* monolayer MoTe2 in contact with AuIn2(111): ML-r2SCAN+rVV10 with HSE06 band edges (remark: this method failed a lab check) n-type Schottky barrier 0.53 eV
* monolayer ZrSe3 in contact with Sb(0001): ML-r2SCAN+rVV10 with HSE06 band edges (remark: this method failed a lab check) n-type Schottky barrier 0.40 eV
* monolayer GaTe on Co(10-10): ML-r2SCAN+rVV10 with HSE06 band edges (remark: this method failed a lab check) n-type Schottky barrier 0.61 eV
* monolayer arsenene on Zn(0001): ML-r2SCAN+rVV10 with HSE06 band edges (remark: this method failed a lab check) n-type Schottky barrier 0.64 eV
* monolayer PtS2 on Al(110): ML-r2SCAN+rVV10 with HSE06 band edges (remark: this method failed a lab check) n-type Schottky barrier 0.97 eV
* monolayer ZrSe2 in contact with RuO2(110): ML-r2SCAN+rVV10 with HSE06 band edges (remark: this method failed a lab check) n-type Schottky barrier 0.57 eV
* monolayer phosphorene in contact with ZrTe2: ML-r2SCAN+rVV10 with HSE06 band edges (remark: this method failed a lab check) n-type Schottky barrier 1.08 eV
* monolayer ZrSe2 on 1T-TaSe2: ML-r2SCAN+rVV10 with HSE06 band edges (remark: this method failed a lab check) n-type Schottky barrier 0.26 eV
* monolayer Sb2Te3 in contact with Os(10-10): ML-r2SCAN+rVV10 with HSE06 band edges (remark: this method failed a lab check) n-type Schottky barrier -0.06 eV
* monolayer BiOCl in contact with TiN(110): ML-r2SCAN+rVV10 with HSE06 band edges (remark: this method failed a lab check) n-type Schottky barrier -0.41 eV
* monolayer HfSe2 on Al(100): ML-r2SCAN+rVV10 with HSE06 band edges (remark: this method failed a lab check) n-type Schottky barrier 0.26 eV
* monolayer Bi2Te3 in contact with HfSiS: ML-r2SCAN+rVV10 with HSE06 band edges (remark: this method failed a lab check) n-type Schottky barrier -0.31 eV
* monolayer MoSSe (S side down) on Pb(100): ML-r2SCAN+rVV10 with HSE06 band edges (remark: this method failed a lab check) n-type Schottky barrier 0.27 eV
* monolayer ZrS2 in contact with Cr(110): ML-r2SCAN+rVV10 with HSE06 band edges (remark: this method failed a lab check) n-type Schottky barrier 0.65 eV
* monolayer PtS2 in contact with Nb(110): ML-r2SCAN+rVV10 with HSE06 band edges (remark: this method failed a lab check) n-type Schottky barrier 1.89 eV
* monolayer MoTe2 in contact with Sb(0001): ML-r2SCAN+rVV10 with HSE06 band edges (remark: this method failed a lab check) n-type Schottky barrier 0.35 eV
* monolayer MoTe2 in contact with Hf(0001): ML-r2SCAN+rVV10 with HSE06 band edges (remark: this method failed a lab check) n-type Schottky barrier 0.61 eV
* monolayer PdS2 in contact with Mg(10-10): ML-r2SCAN+rVV10 with HSE06 band edges (remark: this method failed a lab check) n-type Schottky barrier 0.62 eV
* monolayer SnO in contact with ZrTe2: ML-r2SCAN+rVV10 with HSE06 band edges (remark: this method failed a lab check) n-type Schottky barrier 2.71 eV
* monolayer WSSe (Se side down) in contact with TiN(100): ML-r2SCAN+rVV10 with HSE06 band edges (remark: this method failed a lab check) n-type Schottky barrier 0.27 eV
* monolayer MoSSe (Se side down) on Nb2CS2: ML-r2SCAN+rVV10 with HSE06 band edges (remark: this method failed a lab check) n-type Schottky barrier 1.73 eV
* monolayer SnS2 on Ru(11-20): ML-r2SCAN+rVV10 with HSE06 band edges (remark: this method failed a lab check) n-type Schottky barrier 0.73 eV
* monolayer WSe2 on CoSi2(111): ML-r2SCAN+rVV10 with HSE06 band edges (remark: this method failed a lab check) n-type Schottky barrier 1.49 eV
* monolayer PtTe2 in contact with PdBi2: ML-r2SCAN+rVV10 with HSE06 band edges (remark: this method failed a lab check) n-type Schottky barrier 0.54 eV